Estimates for ideal, clean interfaces

ScAl$_{3}$(100)/ZnSb$_{2}$O$_{6}$(100) interface by surrogate r2SCAN+rVV10 (remark: this method failed a lab check: work of separation) → W$_{sep}$ 3.6 J m⁻²
SrAg$_{5}$(0001)/PbO(100) interface by surrogate r2SCAN+rVV10 (remark: this method failed a lab check: work of separation) → W$_{sep}$ 0.6 J m⁻²
Pt(111) deposited on Ti-ended Ti$_{2}$AlN(0001) (211 MAX structure) by surrogate r2SCAN+rVV10 (remark: this method has passed no lab check, and failed one on pairs that react) → W$_{sep}$ 6.6 J m⁻²
Pt(111)/IrGe(001) interface by surrogate r2SCAN+rVV10 → W$_{sep}$ 3.3 J m⁻²
BaMg$_{2}$As$_{2}$(0001)/CuCl(100) interface by surrogate r2SCAN+rVV10 → W$_{sep}$ 1.1 J m⁻²
Cu(111) deposited on Si$_{3}$N$_{4}$(10−10) (α-silicon nitride structure) by surrogate r2SCAN+rVV10 (remark: this method failed its lab check) → W$_{sep}$ 2.1 J m⁻²
Pt(110)/Cu$_{2}$GeSe$_{3}$(010) interface by surrogate r2SCAN+rVV10 (remark: this method failed a lab check: work of separation) → W$_{sep}$ 2.6 J m⁻²
Rh(100)/InTe(100) interface by surrogate r2SCAN+rVV10 → W$_{sep}$ 2.7 J m⁻²